Approximate values from a learned model for materials that may not exist:

With ML-DFT (r2SCAN), we obtain for Zr₉V₃Pd₃N₅ in Cmmm, orthorhombic an E_coh (SOC) of 6.2 eV atom⁻¹. With ML-DFT (r2SCAN), we obtain for CuGaSnS₄ in I4̄, tetragonal an effective electron mass in the c direction of 0.27 mₑ. With ML-DFT (r2SCAN), we obtain for Hf₃MgC in Pm3̄m, cubic a density of 11 g/cm3. Calculations on Ba3Zr2HfO9 in P-3m1 with ML-DFT (r2SCAN) yield a vibrational contribution to the free energy at 600 K of -94 meV/atom. With ML-r2SCAN+rVV10, we obtain for SnSi₂As₄ in P4̄2m, tetragonal (for T = 300 K) a lattice thermal diffusivity of 8 mm²/s. Calculations on Ta₂W₂Ti in I4/mmm, tetragonal with ML-DFT (r2SCAN) yield a lowest bare plasma energy over all polarisations of 4.2 eV. With ML-r2SCAN+rVV10, we obtain for Cs2CuScTe4 in C2/c an estimated Eg (direct) of 0.5 eV. Calculations on Y₂Cu₂Ga in Immm, orthorhombic with ML-DFT (r2SCAN) yield a stiffness coefficient c33 of 115 GPa. With ML-r2SCAN+rVV10 with HSE06 band edges, we obtain for cubic Pd₁₆S₇(110) on top of hexagonal WS₂(0001) (remark: this method failed a lab check) a p-type Schottky barrier of 0.8 eV. Calculations on LaPtSn₂ in P4/nmm, tetragonal with ML-DFT (r2SCAN) yield an interband part of Im ε(ω) at a photon energy of 5 eV of 8.4. Calculations on BaB₅S₇F₃ in Cmc2₁, orthorhombic with ML-DFT (r2SCAN) yield an electron DOS effective mass of 1.9 mₑ. With ML-r2SCAN shifted to the HSE06 gap, we obtain for NaInRuH₆ in F4̄3m, cubic an α at 589 nm (direct transitions only) of 0 per μm. With ML-DFT (r2SCAN), we obtain for Ca₄RuLa₂ in R3̄m, rhombohedral a plasmonic FOM (−Re ε/Im ε) at 633 nm of 0.4. With ML-r2SCAN+rVV10, we obtain for R-3m PdCoO2(01-12) on P-3m1 CaMg2As2(10-11) a d_min (film–substrate) of 2.0 Å. With ML-DFT (r2SCAN), we obtain for BaPd4Ga8 in C2/m an optical absorption per unit volume of a small spherical particle in water between 400 and 700 nm of 16 μm²/μm³. Calculations on LaGa₂Pd in Cmcm, orthorhombic with ML-DFT (r2SCAN) yield a reflectivity for light of wavelength 650 nm of 56 %. With ML-r2SCAN+rVV10, we obtain for a-TiO₂-PbO-ZrO₂ (molar ratio 65:18:17) (remark: a learned potential made the glass) an average coordination number of the cations of 5.9. Calculations on AgAs₆ in R3̄, rhombohedral with ML-DFT (r2SCAN) yield a shear sound velocity of 1.8 km/s. Calculations on Rh₂PdPt₉ in P4/mmm, tetragonal with ML-DFT (r2SCAN) yield a cohesive energy of 5.5 eV atom⁻¹. With ML-DFT (r2SCAN), we obtain for SrAl₂SnGe in P4/nmm, tetragonal an E_coh (SOC) of 3.5 eV atom⁻¹. With ML-DFT (r2SCAN), we obtain for CsRbBeSn in Amm2, orthorhombic a hole effective mass along the c axis of 2.9 mₑ. With ML-DFT (r2SCAN), we obtain for Si₇Al₃ in C2/m, monoclinic a root mean square (RMS) electron velocity on the Fermi surface of 6.7 ×10⁵ m/s. With ML-r2SCAN+rVV10, we obtain for LaBi3(AsO4)4 in P-1 a density of 6.6 g/cm3. With ML-DFT (r2SCAN), we obtain for Sr₅Y₆Sc₉Pd₂₀ in P4/mmm, tetragonal a spectral extent of optical hyperbolicity of 0.00 eV.